crystal & theory & interfacial energy γ [J m⁻²] \\
\hline
VB/ZnS (110) contact & ML-r2SCAN & 2.06 \\
Pt₃Te₄/ZnTe (001) contact & ML-r2SCAN & 0.69 \\
Zr₂Ni/CdS (0001) contact & ML-r2SCAN & -1.36 \\
IrGa/AlGaN₂ (10-10) contact & ML-r2SCAN & 1.47 \\
V₂H/4H-SiC (000-1) contact & ML-r2SCAN & 1.38 \\
ScAl3 on InAlAs2(110) & ML-r2SCAN & 0.66 \\
V₃Si/4H-SiC (000-1) contact & ML-r2SCAN & 1.97 \\
Pt₂Si/AlP (001) contact & ML-r2SCAN & 0.71 \\
Ta₂Ni/GaP (001) contact & ML-r2SCAN & 0.43 \\
ScSn₂/GaN (10-10) contact & ML-r2SCAN & 0.08 \\
PtTe₂/Ga₂AsP (001) contact & ML-r2SCAN & 0.68 \\
ZrGe on GaP(110) & ML-r2SCAN & 0.33 \\